CrMn₇O₈ (010) surface (Pc), from the bulk band edges by ML-HSE06 -> IP 4.40 eV
NaLi3S2 (P-3m1), (01-12) surface, from the bulk band edges by ML-HSE06 -> IP 5.44 eV
Al₂P₄Sr₃ (001) surface (Pnma), from the bulk band edges by ML-HSE06 -> IP 4.12 eV
CsAlP2SeS6 (C2), (001) surface, from the bulk band edges by ML-HSE06 -> IP 5.34 eV